# Output of a DFT surrogate for possibly hypothetical materials

We ran ML-r2SCAN+rVV10 on tetragonal Mo2N(001)/orthorhombic Sb2S3(100) (remark: this method failed a lab check) and found that its work of separation is 1.77 J/m².
When orthorhombic Sr2Nb2O7(010)/cubic BAs(111)B is calculated with ML-r2SCAN+rVV10 (remark: this method failed a lab check), the work of separation is 0.81 J/m².
When hexagonal TiSe(10-10)/orthorhombic Ca3Ti2O7(100) is calculated with ML-r2SCAN+rVV10 (remark: this method failed a lab check), the work of separation is 0.47 J/m².
When C2/c Nb2O5(100) on Fm-3m NaCl(110) is calculated with ML-r2SCAN+rVV10 (remark: this method failed a lab check), the work of separation is 0.47 J/m².
We ran ML-r2SCAN+rVV10 on hexagonal YbSi2(11-20)/hexagonal GaN(0001)B, fit 3 (remark: this method failed a lab check) and found that its work of separation is 2.49 J/m².
When hexagonal Hf5Al3N(10-10)/orthorhombic VB(010) is calculated with ML-r2SCAN+rVV10 (remark: this method failed a lab check), the work of separation is 4.33 J/m².
We ran ML-r2SCAN+rVV10 on Im-3m K(111) on P63/mmc Ti(10-10) (remark: this method failed a lab check) and found that its work of separation is 1.04 J/m².
When I4/mmm Gd2BiO2(001) on P42/mnm SnO2(110), fit 2 is calculated with ML-r2SCAN+rVV10 (remark: this method failed a lab check), the work of separation is 3.05 J/m².